Estimated by a model fitted to DFT

crystal  symmetry  case  theory  migration barrier [eV]
Ga2O3  C2/m  +2 state of Ag interstitial, β-phase  surrogate r2SCAN  0.24